Rough figures, taken from calculations and perturbed at random

4H-SiC, complex of a H_i interstitial and an extra, interstitial oxygen atom; approximate HSE06; +1/-1 level, VBM-referenced 2.33 eV
wurtzite AlN [P63mc], Ca on Al's site next to a vacancy of Al; approximate HSE06 (remark: Ca_Al–v_Al(+2) can rearrange into a lower defect; the host may rearrange around Ca_Al–v_Al(+2); Ca_Al–v_Al(+1) can rearrange into a lower defect; the host may rearrange around Ca_Al–v_Al(+1); Ca_Al–v_Al can rearrange into a lower defect); energy of the +2/+1 transition above the valence band top 0.99 eV
alpha-quartz GeO2, Hf on Ge's site next to Hf on Ge's site; approximate HSE06; energy of the +1/0 transition above the valence band top 0.96 eV
Hf0.5Zr0.5O2 in hafnia's polar orthorhombic form, with Hf and Zr in alternate (001) planes, Al_Zr-Ta_Hf complex; approximate HSE06 (remark: some electrons of Al_Zr–Ta_Hf(-3) may be the host's own; some electrons of Al_Zr–Ta_Hf(-4) may be the host's own); ε(-3/-4) referenced to the valence band edge 5.29 eV